Estimated by a model fitted to DFT

Task: estimate the surrogate r2SCAN+rVV10 result for a γ′-Cu3Al (100)/cubic MgAu (111) junction.
Answer: work of separation 2.3 J/m^2

Q: What does surrogate r2SCAN+rVV10 give for Pnma Sb2Se3(100) on P4/nmm SrTiN2(001)?
A: The work of separation is 0.5 J/m^2.

Task: estimate the surrogate r2SCAN+rVV10 result for a cubic ZnS (111)A/orthorhombic GaO2H (100) junction.
Answer: work of separation 0.4 J/m^2

Q: What does surrogate r2SCAN+rVV10 give for a cubic SrTiO3 (110)/cubic PbTe (100) junction?
A: The work of separation is 0.6 J/m^2.

Q: What does surrogate r2SCAN+rVV10 give for a hexagonal MoC (11-20)/tetragonal SnO (001) junction (remark: this method failed a lab check: work of separation)?
A: The work of separation is 1.4 J/m^2.

Task: estimate the surrogate r2SCAN+rVV10 result for a bcc W (110)/X1-La2SiO5 (100) junction (remark: this method failed a lab check: work of separation).
Answer: work of separation 1.3 J/m^2

Task: estimate the surrogate r2SCAN+rVV10 result for the β-NaFeO2-structured MgSiN2 (100)–Zn (0001) interface (remark: this method failed its lab check).
Answer: work of separation 1.4 J/m^2

Task: estimate the surrogate r2SCAN+rVV10 result for the Sr-ended cubic perovskite-structured SrVO3 (001)–Cu3Au (111) interface (remark: this method has passed no lab check, and failed one on pairs that react).
Answer: work of separation 1.1 J/m^2

Q: What does surrogate r2SCAN+rVV10 give for a tetragonal Hf3Ge2 (110)/rhombohedral Ba3W2O9 (01-12) junction (remark: this method failed a lab check: work of separation)?
A: The work of separation is 1.7 J/m^2.

Task: estimate the surrogate r2SCAN+rVV10 result for a wurtzite-stannite Cu2MgSiSe4 (010)/cubic CdF2 (111) junction.
Answer: work of separation 0.5 J/m^2

Task: estimate the surrogate r2SCAN+rVV10 result for Pnma NiGe(011) on P-3m1 SrMg2As2(10-11) (remark: this method failed a lab check: work of separation).
Answer: work of separation 1.1 J/m^2

Task: estimate the surrogate r2SCAN+rVV10 result for a CsCl-type TbZn (111)/hexagonal TiB2 (10-12) junction.
Answer: work of separation 3.5 J/m^2

Q: What does surrogate r2SCAN+rVV10 give for R-3m NiCl2(0001) on Pmc21 ScAlN2(100) [wurtzite (11-20)]?
A: The work of separation is 0.5 J/m^2.

Task: estimate the surrogate r2SCAN+rVV10 result for a hexagonal Hf (10-11)/cubic V3Sb (100) junction.
Answer: work of separation 3.8 J/m^2

Q: What does surrogate r2SCAN+rVV10 give for a rhombohedral RbHoS2 (0001)/tetragonal CuInSe2 (101) junction?
A: The work of separation is 0.2 J/m^2.

Task: estimate the surrogate r2SCAN+rVV10 result for an α-Ga (111)/orthorhombic InS (010) junction (remark: this method failed a lab check: work of separation).
Answer: work of separation 1.1 J/m^2

Q: What does surrogate r2SCAN+rVV10 give for a TiSi2 (010) [Cmcm]/tetragonal YSi2 (001) junction?
A: The work of separation is 2.7 J/m^2.

Task: estimate the surrogate r2SCAN+rVV10 result for the TaN (10−11) (ε-TaN type)–Ir (001) interface (remark: this method has passed no lab check, and failed one on pairs that react).
Answer: work of separation 4.3 J/m^2

Task: estimate the surrogate r2SCAN+rVV10 result for an orthorhombic Pt2Ge3 (100)/rhombohedral LiPb (11-20) junction.
Answer: work of separation 1.7 J/m^2

Q: What does surrogate r2SCAN+rVV10 give for a bcc Na (110)/tetragonal Ta5Ge3 (110) junction?
A: The work of separation is 1.5 J/m^2.

Task: estimate the surrogate r2SCAN+rVV10 result for a fcc Pt (100)/cubic Ge (111) junction (remark: this method failed a lab check: work of separation).
Answer: work of separation 3.4 J/m^2

Q: What does surrogate r2SCAN+rVV10 give for a cubic SrPd2 (111)/L12 CuAu3 (111) junction?
A: The work of separation is 2.2 J/m^2.

Task: estimate the surrogate r2SCAN+rVV10 result for a β-Mo2N (101)/β-Lu2Si2O7 (010) junction (remark: this method failed a lab check: work of separation).
Answer: work of separation 1.9 J/m^2

Task: estimate the surrogate r2SCAN+rVV10 result for P4/mbm YB4(001) on Fd-3m LuRh2(100).
Answer: work of separation 4.6 J/m^2